Estimates for ideal, clean interfaces

At the surrogate r2SCAN+rVV10 level, aluminum(111) [Fm-3m] on ditantalum silicide (112) [I4/mcm] shows a work of separation W_sep of 3.73 J m-2.
According to surrogate r2SCAN+rVV10, ScRh3(100) [Pm-3m] on CZTS(100) [I-4] (remark: this method failed a lab check: work of separation) has a work of separation W_sep of 2.86 J m-2.
According to surrogate r2SCAN+rVV10, Gd2BiO2(101) [I4/mmm] on titanium aluminum carbide 312 (0001) [P63/mmc] has a work of separation W_sep of 2.99 J m-2.
At the surrogate r2SCAN+rVV10 level, PdCoO2(01-12) [R-3m] on SrMg(110) [Pm-3m] shows a work of separation W_sep of 2.49 J m-2.
According to surrogate r2SCAN+rVV10, platinum(100) [Fm-3m] on scandium monosilicide (010) [Cmcm] has a work of separation W_sep of 4.62 J m-2.
At the surrogate r2SCAN+rVV10 level, Fm-3m Al(110) on P4/mmm MnAl(001) shows a work of separation W_sep of 3.28 J m-2.
According to surrogate r2SCAN+rVV10, molybdenum dioxide (100) [P21/c] on cobalt monogermanide (100) [C2/m] has a work of separation W_sep of 1.7 J m-2.
At the surrogate r2SCAN+rVV10 level, Sr(111) on N-ended Ti3AlN(111) (antiperovskite structure) (remark: this method has passed no lab check, and failed one on pairs that react) shows a work of separation W_sep of 1.83 J m-2.
At the surrogate r2SCAN+rVV10 level, R-3m NaScO2(10-14) on F-43m ScPtSb(100) shows a work of separation W_sep of 0.67 J m-2.
At the surrogate r2SCAN+rVV10 level, Nb4O5(101) [P42/nmc] on AgCd2GaS4(010) [Pmn21] (remark: this method failed a lab check: work of separation) shows a work of separation W_sep of 1.53 J m-2.
According to surrogate r2SCAN+rVV10, palladium monotelluride (0001) [P63/mmc] on barium telluride (100) [Fm-3m] (remark: this method failed a lab check: work of separation) has a work of separation W_sep of 0.81 J m-2.
At the surrogate r2SCAN+rVV10 level, P6/mmm YSi2(10-10) on Imm2 Cu2GeTe3(010) shows a work of separation W_sep of 0.87 J m-2.